Q: What does ML-HSE06 + SOC give for the Si1−xGex (x = 0.09375)/Si1−xGex (x = 0.15625) interface, pseudomorphic on Ge(001) (remark: this method failed a lab check)?
A: The conduction-band edge of the second layer above that of the first layer is 0.05 eV.

Task: estimate the ML-r2SCAN+rVV10 result for single-layer PdS2 on a graphite electrode.
Answer: unrelaxed W_sep 0.31 J m-2